| formula | symmetry | method | result |
|---|---|---|---|
| ScB$_{2}$(10$\bar{1}$1) (P6/mmm)/CdSe(10$\bar{1}$0) (P6$_{3}$mc) | - | ML-r2SCAN+rVV10 | shortest nearest-neighbour distance across the interface 2.12 angstrom |
| Zr3Ag4 | R-3 | ML-DFT (r2SCAN) | interband imaginary permittivity ε″ at 3 eV 11.2 |